Values estimated by a neural network for known or invented materials

With ML-r²SCAN+rVV10, we obtain for Br6Cu2Zr (space group R-3) an E_form of -1.02 eV atom⁻¹.

Calculations on LaScSe3 (space group Pnma) with ML-r2SCAN meta-GGA yield a B_0 of 68 GPa.